Machine-learning estimates, not calculations

Pbcm PbO(100) on P63/mmc InSe(0001) by ML-estimated r²SCAN+rVV10 => work of separation 0.29 J/m²
trigonal Sb₂Te (0001) with a cubic YIr₂ (110) overlayer by ML-estimated r²SCAN+rVV10 => work of separation 2.01 J/m²
Pm-3m HfIr3(100) on P42/ncm AuI(001) by ML-estimated r²SCAN+rVV10 (remark: this method failed a lab check: work of separation) => work of separation 1.32 J/m²
hexagonal AcCl₃ (101̄0) with a hexagonal HfB₂ (101̄1) overlayer by ML-estimated r²SCAN+rVV10 (remark: this method failed a lab check: work of separation) => work of separation 0.53 J/m²
anti-ThCr2Si2-type La₂BiO₂ (101) with a hexagonal Sr (101̄0) overlayer by ML-estimated r²SCAN+rVV10 => work of separation 1.73 J/m²
cubic Ir₃Ge₇ (110) with an A15 Nb₃Te (110) overlayer by ML-estimated r²SCAN+rVV10 => work of separation 4.29 J/m²
P63/mmc Co(0001) on Cmcm YSi(010) by ML-estimated r²SCAN+rVV10 => work of separation 2.38 J/m²
cubic Ar (100) with a trigonal CaMg₂Sb₂ (101̄1) overlayer by ML-estimated r²SCAN+rVV10 => work of separation 0.14 J/m²
P4/mmm TaRu(101) on P63/mmc Dy(0001) by ML-estimated r²SCAN+rVV10 => work of separation 3.51 J/m²
tetragonal CoPt (100) with a tetragonal TaO₂ (110) overlayer by ML-estimated r²SCAN+rVV10 => work of separation 1.99 J/m²
cubic Cs₂PbCl₆ (110) with a cubic Rb₂TeCl₆ (110) overlayer by ML-estimated r²SCAN+rVV10 => work of separation 0.31 J/m²
orthorhombic BaNb₂O₆ (010) with a cubic Cu₃VS₄ (110) overlayer by ML-estimated r²SCAN+rVV10 => work of separation 0.67 J/m²
cubic CoSi₂ (111) with a bcc Ra (110) overlayer by ML-estimated r²SCAN+rVV10 => work of separation 1.75 J/m²
tetragonal AuI (001) with an orthorhombic Ca₂SnO₄ (010) overlayer by ML-estimated r²SCAN+rVV10 => work of separation 0.38 J/m²
cubic Pd₃Sn (111) with a hexagonal La (0001) overlayer by ML-estimated r²SCAN+rVV10 => work of separation 2.93 J/m²
Fd-3m MgCu2(111) on Fm-3m ZrO2(111) by ML-estimated r²SCAN+rVV10 (remark: this method failed a lab check: work of separation) => work of separation 1.05 J/m²
rhombohedral Pd₂₀Te₇ (112̄0) with a TaN (101̄0) [P6̄2m] overlayer by ML-estimated r²SCAN+rVV10 => work of separation 3.22 J/m²
trirutile ZnSb₂O₆ (100) with a bcc W (110) overlayer by ML-estimated r²SCAN+rVV10 (remark: this method failed a lab check: work of separation) => work of separation 4.12 J/m²
α-AlAsO₄ (011̄2) with an orthorhombic FeSe₂ (010) overlayer by ML-estimated r²SCAN+rVV10 => work of separation 0.69 J/m²
Fm-3m ZrO2(111) on F-43m InAs(100) by ML-estimated r²SCAN+rVV10 => work of separation 0.57 J/m²
cubic YZn (100) with a hexagonal Mg (101̄1) overlayer by ML-estimated r²SCAN+rVV10 => work of separation 1.93 J/m²
P-3m1 Pr2O2Se(0001) on Fm-3m RbBr(100) by ML-estimated r²SCAN+rVV10 => work of separation 0.28 J/m²
F-43m CdTe(110) on F-43m AlP(110) by ML-estimated r²SCAN+rVV10 => work of separation 0.61 J/m²
rhombohedral LaAlO₃ (011̄2) with an orthorhombic LaRh (010) overlayer by ML-estimated r²SCAN+rVV10 (remark: this method failed a lab check: work of separation) => work of separation 1.38 J/m²
Al (001)/MnP-type PdSi (011) by ML-estimated r²SCAN+rVV10 (remark: this method has passed no lab check, and failed one on pairs that react) => work of separation 2.25 J/m²
La (001)/MnP-type PtSi (111) by ML-estimated r²SCAN+rVV10 (remark: this method has passed no lab check, and failed one on pairs that react) => work of separation 3.1 J/m²
pyrochlore Bi₂Ru₂O₇ (111) with a cubic RuAl (111) overlayer by ML-estimated r²SCAN+rVV10 => work of separation 2.93 J/m²
fcc Pd (100) with an orthorhombic FeAl₆ (001) overlayer by ML-estimated r²SCAN+rVV10 => work of separation 5.01 J/m²
Pm-3m LiTl(110) on P-3m1 TiTe2(0001) by ML-estimated r²SCAN+rVV10 => work of separation 0.81 J/m²
rhombohedral La₄Ti₃O₁₂ (0001) with a monoclinic MoO₂ (100) overlayer by ML-estimated r²SCAN+rVV10 (remark: this method failed a lab check: work of separation) => work of separation 1.16 J/m²
tetragonal AgLaOS (001) with a hexagonal PtSn (101̄0) overlayer by ML-estimated r²SCAN+rVV10 (remark: this method failed a lab check: work of separation) => work of separation 1.42 J/m²
rhombohedral Ba₂BiSbO₆ (0001) with a rhombohedral CsICl₂ (011̄2) overlayer by ML-estimated r²SCAN+rVV10 => work of separation 0.32 J/m²